The numbers that follow are not calculations or measurements: all are machine-learned estimates of what the specified method would give. Some random noise has been added.

Within surrogate HSE06, the neutral-pair binding energy for the nearest-neighbour pair of the P_O substitutional defect and a single Mo atom replacing Al in θ-Al2O3 comes to 1.8 eV.
The surrogate HSE06 result for the pair binding strength (energy by which the neutral pair lies below its separate neutral constituents) of an interstitial B atom paired with H at an interstitial site at nearest-neighbour distance in GeO2 (P3121) is about 2.1 eV.
The table lists the surrogate r2SCAN+rVV10 film-substrate work of separation (including relaxation, with the impurity remaining on the surface where it is more stable) for Na(110) on rhombohedral perovskite-type LaAlO3(10-10) with Zr at a dose of 1.1e15 cm^-2 between them (remark: this method failed a lab check: a work of adhesion's change between two substrates) as 0.9 J/m2.
System: one Au atom in an interstitial position trapped by a cluster of one P substituted next to a vacancy in Si (Fd-3m) (remark: all defects neutral); functional: surrogate HSE06; binding energy of the added interstitial: 5.7 eV.
System: an interstitial O atom and Ca occupying one Ge site on neighbouring sites in SiGe (remark: all defects neutral); functional: surrogate HSE06; defect-pair binding energy: 1.9 eV.
